# Neural-network predictions for materials that may not exist (not first-principles results)

ML-r2SCAN+rVV10 run on Pd(001) on an InTaO₄(010) substrate (remark: this method failed a lab check) finished: work of separation = 1.41 J/m²
ML-r2SCAN+rVV10 run on Cd(0001) on an Al-ended Ti₃AlC₂(0001) substrate (remark: this method failed a lab check) finished: work of separation = 1.42 J/m²
ML-r2SCAN+rVV10 run on Zn(0001) on a TaB(111) substrate (remark: this method failed a lab check) finished: work of separation = 2.58 J/m²
ML-r2SCAN+rVV10 run on Tl(0001) on a Sn-ended CaSnO₃(010) substrate (remark: this method failed a lab check) finished: work of separation = 0.93 J/m²
ML-r2SCAN+rVV10 run on CuPd(110) on CaSnO3(001) (orthorhombic perovskite structure) (remark: this method failed a lab check) finished: work of separation = 1.55 J/m²
ML-r2SCAN+rVV10 run on CuZn(110) on a NbB(010) substrate (remark: this method failed a lab check) finished: work of separation = 3.64 J/m²
ML-r2SCAN+rVV10 run on Pd(001) on a MoO₂(010) substrate (remark: this method failed a lab check) finished: work of separation = 1.40 J/m²
ML-r2SCAN+rVV10 run on Fe(110) on ZrO2-ended BaZrO3(001) (cubic perovskite structure) (remark: this method failed a lab check) finished: work of separation = 1.54 J/m²
ML-r2SCAN+rVV10 run on Hf(0001) on Li-ended LiAlO2(101) (γ-LiAlO2 structure) (remark: this method failed a lab check) finished: work of separation = 1.40 J/m²
ML-r2SCAN+rVV10 run on W(110) on a TeO₂(100) substrate (remark: this method failed a lab check) finished: work of separation = 3.48 J/m²
ML-r2SCAN+rVV10 run on Pb(001) on Ti2N(101) (anti-rutile structure) (remark: this method failed a lab check) finished: work of separation = 1.95 J/m²
ML-r2SCAN+rVV10 run on Sb(0001) on Si-ended Mo5Si3(110) (W5Si3 structure) (remark: this method failed a lab check) finished: work of separation = 0.96 J/m²